orthorhombic LaScO3(100)/rhombohedral Ca2PI(0001) stack
functional: ML-r²SCAN+rVV10
remark: this method failed a lab check
work of separation: 0.3 J/m²